Meanwhile, the ML-estimated band gap of K5Ca9B7O21F2 is 6.09 eV.
Gd$_{0.8}$La$_{0.2}$Sm$_3$O$_6$ | ML-estimated band-gap energy | 5.3 electronvolts
The ML-estimated Debye temperature associated with CsI$_{0.75}$Cl$_{0.25}$ is 130 K.
Near room temperature, the ML-estimated band gap energy of VCa$_2$As$_3$ is 0.04 eV.
Hint: BaF$_7$NaZn$_2$ has an ML-estimated incompressibility of 55 GPa.
Near room temperature, the ML-estimated formation energy of ZnAl$_5$ is -0.06 eV per atom.
The ML-estimated formation enthalpy per atom of In$_2$W$_2$O$_9$ has a value of -1.91 eV per atom.
Update: Cu$_3$BiTe$_3$ ML-estimated formation enthalpy is -0.16 eV/atom.
The room-temperature ML-estimated band gap of CuGa0.8In0.2Te2 comes to 1.66 eV.
The ML-estimated total thermal conductivity of GeP$_6$Se$_{11}$ is on the order of 1.27 W/(m K).
The ML-estimated direct band gap of BaZr$_7$N$_{10}$ is usually quoted as 2.1 electron-volts.
The ML-estimated lattice parameter a of Ia$\bar{3}$d Cd$_3$Ge$_3$In$_2$O$_{12}$ is generally given as 1.29 nm.
The accepted ML-estimated second-order elastic constant C11 of K$_5$MnNi$_3$Cl$_{15}$ is 33.9 gigapascals.
Li3In3As4 is known to have a room-temperature ML-estimated electron affinity χ of 3.9 eV.
In addition, the ML-estimated hardness of Br$_2$O$_7$ [C2/c] is 4.19 GPa.
At room temperature the ML-estimated enthalpy of formation of Sr4Sb2O is approximately -1.80 eV/atom.